Q: What does ML-r2SCAN+rVV10 give for amorphous (TeO2)0.59(ZrO2)0.37(TiO2)0.04 (remark: a learned potential made the glass)?
A: The formation energy is -2.11 eV/atom.

Q: What does an ML model of a dielectric-dependent hybrid with spin–orbit coupling give for KTaO3/SrxPb1−xZrO3 (x = 0.5) grown on Ba0.5Pb0.5Hf0.25Sn0.75O3(001) (remark: this method failed a lab check)?
A: The hole barrier from the first layer into the second is -0.75 eV.

Q: What does ML-r2SCAN with HSE06 band edges give for Sn on Pt's site in PtSnCO6 in P21 (in the growth that favours it most) (remark: further charges may be stable)?
A: The formation energy with Fermi level in mid gap is 0.13 eV.

Task: estimate the ML model of a learned potential result for amorphous Si51Sr33Al16 oxide.
Answer: density 3.17 g/cm³

Q: What does ML-PBEsol give for a (001)-oriented monoclinic ScTiPt2 surface in C2, monoclinic?
A: The work function is 3.79 eV.

Q: What does ML-r2SCAN+U give for rhombohedral CaNi3O7 in R-3, rhombohedral?
A: The static permittivity is 11.8.

Task: estimate the ML-r2SCAN result for orthorhombic LaNiZn2 in Cmcm, orthorhombic.
Answer: plasma frequency 3.90 eV

Q: What does ML-r2SCAN+rVV10 give for TiRe(110) grown on Li3N(10-10) (remark: this method failed a lab check)?
A: The work of separation is 1.80 J/m².

Q: What does ML-r2SCAN give for orthorhombic CaCoAg6 in Pmmm, orthorhombic?
A: The bulk modulus is 83 GPa.

Task: estimate the ML-r2SCAN result for tetragonal YB4 in P4/m, tetragonal.
Answer: resistivity at 300 K 20.3 μΩ cm

Task: estimate the ML-HSE06 result for monoclinic ReBrCl3 in C2/m, monoclinic.
Answer: predicted band gap 2.03 eV

Task: estimate the ML-r2SCAN result for tetragonal Sr2InAlO5 in I4/mmm, tetragonal.
Answer: predicted band gap 2.46 eV

Q: What does ML-HSE06 on a learned potential's paths give for O migration by the vacancy mechanism in BaSrZr2O6 in I4mm (charge: -2, path: the easiest)?
A: The migration barrier is 0.51 eV.

Task: estimate the ML-r2SCAN+U result for triclinic LiCuO2 in P-1, triclinic.
Answer: mean electron mass 1.03 electron masses

Task: estimate the ML-r2SCAN+rVV10 result for amorphous 39.9Ta2O5·36.4SiO2·23.8SrO (remark: a learned potential made the glass).
Answer: density 5.92 g/cm³

Task: estimate the ML-r2SCAN+rVV10 result for amorphous In18B69C13 (density 2.234 g/cm³) (remark: a learned potential made the glass).
Answer: formation energy 0.29 eV/atom

Q: What does ML-r2SCAN with HSE06 band edges give for a Nb3Ga2 contact to GaN(0001) (remark: this method failed a lab check)?
A: The electron barrier is 0.83 eV.

Task: estimate the ML-r2SCAN+rVV10 with HSE06 band edges result for monolayer PdS2 on ZrSiSe (remark: this method failed a lab check).
Answer: electron barrier 0.92 eV

Task: estimate the ML-r2SCAN result for a film of crystalline Zr on amorphous HfSiO4, with 7 O/nm² at the interface (remark: a learned potential made the glass).
Answer: unrelaxed work of separation 1.93 J/m²

Q: What does ML-r2SCAN give for orthorhombic TbInZrS5 in Cmc21, orthorhombic?
A: The mean electron mass is 0.92 electron masses.

Task: estimate the ML-r2SCAN result for amorphous 52SiO2·48MgO (remark: a learned potential made the glass).
Answer: predicted gap with tail states 4.27 eV

Q: What does ML-RPBE give for a (121)-oriented tetragonal LiCu2SbS4 surface in I-4, tetragonal?
A: The adsorption energy of H by RPBE is -0.51 eV.

Task: estimate the ML-r2SCAN+rVV10 result for amorphous Zn<sub>39.5</sub>Sn<sub>7</sub>O<sub>53.5</sub> (remark: a learned potential made the glass).
Answer: density 5.83 g/cm³

Task: estimate the ML-r2SCAN+rVV10 result for amorphous Ta32Ge26S27Zn15 oxide (remark: a learned potential made the glass).
Answer: density 5.00 g/cm³